Rough figures, taken from calculations and perturbed at random

| compound | space group | case | theory | remark | result |
|---|---|---|---|---|---|
| A-type La₂O₃ | - | N atom occupying an O lattice site complexed with a N atom occupying an O lattice site (N_O–N_O) | approximate DFT-HSE06 | N_O–N_O(+4) may not be converged; a level of N_O–N_O may be missing | ε(4+/3+) − E_v 2.09 eV |
| corundum (Al₂O₃) | - | Hf atom occupying an Al lattice site complexed with a H interstitial (Hf_Al–Hᵢ) | approximate DFT-HSE06 | - | ε(0/−) − E_v 7.25 eV |
| HfO2 | Pca21 | N on O's site next to interstitial H | approximate DFT-HSE06 | - | ε(0/2−) − E_v 4.41 eV |
| cubic Y₂O₃ | Ia-3, no. 206 | Al atom occupying an Y lattice site complexed with a N atom occupying an O lattice site (Al_Y–N_O) | approximate DFT-HSE06 | - | ε(3+/2+) − E_v 2.11 eV |